Machine-learning estimates for materials that may not exist (not calculations)

[ML-r²SCAN] tetragonal YMnFeGe2 [I-4m2]: real part of the dielectric function at 633 nm = 4
[ML-r²SCAN] Cr3Ge [Pmmn]: real part of the dielectric function at 633 nm = 8
[ML-r²SCAN] monoclinic V18Co3Sn7Ge6 [Pm]: real part of the dielectric function at 633 nm = 5
[ML-r²SCAN] ScPd3Ga [P4mm]: real part of the dielectric function at 633 nm = -1
[ML-r²SCAN] cubic Laves phase LaIr2: real part of the dielectric function at 633 nm = -13
[ML-r²SCAN] orthorhombic SrMn2Al11In6 [Pmm2]: real part of the dielectric function at 633 nm = -13
[ML-r²SCAN] orthorhombic Ga4C2Bi [Cmcm]: real part of the dielectric function at 633 nm = 6
[ML-r²SCAN] monoclinic Hf3Sb [C2/c]: real part of the dielectric function at 633 nm = 3
[ML-r²SCAN] NbMoBa4 [F-43m]: real part of the dielectric function at 633 nm = 0
[ML-r²SCAN] tetragonal Cr2Ni9Ga [P4/mmm]: real part of the dielectric function at 633 nm = -12
[ML-r²SCAN] orthorhombic Y2MgIr2 [Immm]: real part of the dielectric function at 633 nm = 1
[ML-r²SCAN] tetragonal PtGe (platinum monogermanide) [I4/mcm]: real part of the dielectric function at 633 nm = 7
[ML-r²SCAN] Sc4ZrN5 [Immm]: real part of the dielectric function at 633 nm = 3
[ML-r²SCAN] YLu2PtAu2In3 [Amm2]: real part of the dielectric function at 633 nm = 1
[ML-r²SCAN] trigonal OsTc3N2 [P3m1]: real part of the dielectric function at 633 nm = 9
[ML-r²SCAN] tetragonal Sr2In4GeSi3 [P-4m2]: real part of the dielectric function at 633 nm = 6
[ML-r²SCAN] orthorhombic NiPd2Au [Pmmm]: real part of the dielectric function at 633 nm = -12
[ML-r²SCAN] orthorhombic La3ZrZn13Cu4Ru [Amm2]: real part of the dielectric function at 633 nm = -5
[ML-r²SCAN] rhombohedral Te2Ag3InAl4 [R3]: real part of the dielectric function at 633 nm = 1
[ML-r²SCAN] cubic Ti2MoIn [Fm-3m]: real part of the dielectric function at 633 nm = 8
[ML-r²SCAN] hexagonal AgZn3 [P-6m2]: real part of the dielectric function at 633 nm = -16
[ML-r²SCAN] tetragonal La2Os3ZnAl4 [P-4m2]: real part of the dielectric function at 633 nm = -1
[ML-r²SCAN] orthorhombic La4RuSn8 [Pmm2]: real part of the dielectric function at 633 nm = 1
[ML-r²SCAN] SrNb2Pd3 [P6/mmm]: real part of the dielectric function at 633 nm = -2
[ML-r²SCAN] monoclinic Ni2Ge3 [P21/m]: real part of the dielectric function at 633 nm = 0
[ML-r²SCAN] hexagonal Ag3PtIn3Ge2 [P-62m]: real part of the dielectric function at 633 nm = -14
[ML-r²SCAN] orthorhombic La12Ga9Ru2Pt16 [Cmce]: real part of the dielectric function at 633 nm = 0
[ML-r²SCAN] tetragonal ZrPt2Ag [I4/mmm]: real part of the dielectric function at 633 nm = 13
[ML-r²SCAN] tetragonal Ga4RhCu [P4/mmm]: real part of the dielectric function at 633 nm = -11
[ML-r²SCAN] orthorhombic Y3Cu8Zn3 [Immm]: real part of the dielectric function at 633 nm = -13
[ML-r²SCAN] tetragonal TiCu2In3 [P4/mmm]: real part of the dielectric function at 633 nm = 2
[ML-r²SCAN] Ba3Y2 [R-3m]: real part of the dielectric function at 633 nm = -4